Neural-network predictions for possibly hypothetical materials

compound & space group & theory & specific surface energy [J/m^2] \\
\hline
(010) Mg2GeSiN4 surface & Pmn21, orthorhombic & ML-DFT-r2SCAN & 1.52 \\